{"formula": "Ga7InO12", "sg": "P-1", "xc": "ML-r2SCAN", "largest phonon band gap [cm-1]": 15}
{"formula": "Nb3AlC", "sg": "Cmcm", "xc": "ML-r2SCAN", "largest phonon band gap [cm-1]": 204}
{"formula": "Mo3Ga8", "sg": "C2/m", "xc": "ML-r2SCAN", "largest phonon band gap [cm-1]": 0}
{"formula": "PdAl3", "sg": "Pnma", "xc": "ML-r2SCAN", "largest phonon band gap [cm-1]": 12}
{"formula": "V2Te3", "sg": "P21/m", "xc": "ML-r2SCAN+rVV10", "largest phonon band gap [cm-1]": 13}
{"formula": "SrYAgO3", "sg": "P21/m", "xc": "ML-r2SCAN", "largest phonon band gap [cm-1]": 9}
{"formula": "CuInOI", "sg": "P4/nmm", "xc": "ML-r2SCAN", "largest phonon band gap [cm-1]": 71}
{"formula": "Re2O5(SeO4)2", "sg": "Pba2", "xc": "ML-r2SCAN+rVV10", "largest phonon band gap [cm-1]": 155}
{"formula": "Sr8Ta3Al2Ga10", "sg": "Cmmm", "xc": "ML-r2SCAN", "largest phonon band gap [cm-1]": 34}
{"formula": "Fe2ZrF8", "sg": "C2/m", "xc": "ML-r2SCAN+U", "largest phonon band gap [cm-1]": 29}
{"formula": "Sr3Al2O9", "sg": "R-3c", "xc": "ML-r2SCAN", "largest phonon band gap [cm-1]": 197}
{"formula": "LaSc3Pd4O14", "sg": "Fd-3m", "xc": "ML-r2SCAN", "largest phonon band gap [cm-1]": 36}